Estimates, from a fitted model

Columns: ML-estimated band gap [electron-volts]; ML-estimated enthalpy of formation [eV/atom]; ML-estimated room-temperature thermal conductivity [W/(m K)]; ML-estimated volume per atom V₀ [Å³]
Ca$_{4}$La$_{4}$Al$_{6}$O$_{19}$ | 5.80, -3.60, 4.8, 11.33
CaMg2Ga0.01Al0.99N3 | 3.56, -1.15, 4.5, 12.44
NbV$_{4}$AlO$_{14}$ | 2.50, -2.55, 2.6, 14.91
CeI₀.₀₄Cl₀.₉₆O | 3.12, -3.48, 2.3, 19.40
NaCeSiSe4 | 2.35, -1.42, 1.1, 26.7
HoPt$_{3}$S$_{4}$ | 1.01, -0.94, 9, 18.53
Al$_{2}$CoIrO$_{6}$ (P2$_{1}$/c, no. 14) | 1.18, -2.24, 6.3, 9.45
InBi0.95La0.05O3 | 2.83, -1.60, 1.7, 14.00